Machine-learning estimates, not calculations

Fm-3m Pt(111) on R-3m Al4C3(0001) / estimated r2SCAN+rVV10 (remark: this method failed a lab check: work of separation) / work of separation per unit area 2.37 J/m²
SnSe$_2$ (0001) (P$\bar{3}$m1) covered by Au (111) (Fm$\bar{3}$m) / estimated r2SCAN+rVV10 (remark: this method failed a lab check: work of separation) / work of separation per unit area 0.7 J/m²
TaNi$_2$ (110) (I4/mmm) covered by Nb$_2$AlC (0001) (P6$_3$/mmc) / estimated r2SCAN+rVV10 / work of separation per unit area 5.23 J/m²
GaAs (100) (F$\bar{4}$3m) covered by Zr$_5$Al$_3$C (10$\bar{1}$0) (P6$_3$/mcm) / estimated r2SCAN+rVV10 (remark: this method failed a lab check: work of separation) / work of separation per unit area 2.44 J/m²
F-43m CdTe(110) on R-3m CsICl2(10-11) / estimated r2SCAN+rVV10 / work of separation per unit area 0.45 J/m²
V$_3$Sb (110) (Pm$\bar{3}$n) covered by Ti$_2$N (110) (P4$_2$/mnm) / estimated r2SCAN+rVV10 / work of separation per unit area 4.7 J/m²
RbLuSe$_2$ (10$\bar{1}$4) (R$\bar{3}$m) covered by SrMg (110) (Pm$\bar{3}$m) / estimated r2SCAN+rVV10 (remark: this method failed a lab check: work of separation) / work of separation per unit area 0.5 J/m²
HfN (100) (Fm$\bar{3}$m) covered by SrNbO$_3$ (010) (Pnma) / estimated r2SCAN+rVV10 / work of separation per unit area 1.88 J/m²
Ru$_2$B$_3$ (10$\bar{1}$1) (P6$_3$/mmc) covered by Ti$_2$AlN (0001) (P6$_3$/mmc) / estimated r2SCAN+rVV10 / work of separation per unit area 5.89 J/m²
Rh (110) (Fm$\bar{3}$m) covered by TiAl (001) (P4/mmm) / estimated r2SCAN+rVV10 / work of separation per unit area 5.94 J/m²
V$_5$Si$_3$ (101) (I4/mcm) covered by CoSn$_2$ (110) (I4/mcm) / estimated r2SCAN+rVV10 / work of separation per unit area 3.08 J/m²
AlAs (100) (F$\bar{4}$3m) covered by NaMgF$_3$ (001) (Pnma) / estimated r2SCAN+rVV10 / work of separation per unit area 0.75 J/m²